Estimated by a model fitted to DFT

Within ML-estimated r²SCAN+rVV10, the MgWO$_4$(010) (wolframite structure)/Ti(0001) interface (remark: this method failed a lab check: a work of adhesion's change between two substrates) is found to have an ideal work of separation (W$_{sep}$) of 3.3 J m⁻².

Au(111) grown on Cs$_2$PtC$_2$(10-10) was studied in ML-estimated r²SCAN+rVV10 (remark: this method failed a lab check: work of separation), where its separation work equals 0.6 J m⁻².

Be(0001) on In2O3(01−12) (corundum structure) was studied in ML-estimated r²SCAN+rVV10 (remark: this method failed a lab check: a work of adhesion's change between two substrates), where its ideal work of separation (W$_{sep}$) equals 2 J m⁻².

GeAsSe(001) grown on ferroelectric orthorhombic HfO$_2$(100) was studied in ML-estimated r²SCAN+rVV10, where its separation work equals 0.5 J m⁻².

Fm-3m KCl(110) on Cc Cu2SnS3(010) was studied in ML-estimated r²SCAN+rVV10, where its separation work equals 0.4 J m⁻².

Within ML-estimated r²SCAN+rVV10, CoGa$_3$(100) grown on ErMg(110) is found to have a separation work of 2.8 J m⁻².

Ti$_3$Al(0001) grown on SrAg$_5$(0001) was studied in ML-estimated r²SCAN+rVV10, where its separation work equals 2.8 J m⁻².

LuPd(100) grown on PtSn$_2$(110) was studied in ML-estimated r²SCAN+rVV10, where its separation work equals 2.6 J m⁻².

Within ML-estimated r²SCAN+rVV10, Nb$_4$O$_5$(100) grown on FeNi$_3$(100) is found to have a separation work of 3.7 J m⁻².

Within ML-estimated r²SCAN+rVV10, Pd$_{13}$Te$_3$(100) grown on LaSe(100) is found to have a separation work of 2.4 J m⁻².

CdZnTe$_2$(100) [zincblende (110)] grown on ScAuSn(100) was studied in ML-estimated r²SCAN+rVV10, where its separation work equals 0.9 J m⁻².

Within ML-estimated r²SCAN+rVV10, WC(11-20) grown on PtSe$_2$(0001) is found to have a separation work of 1.4 J m⁻².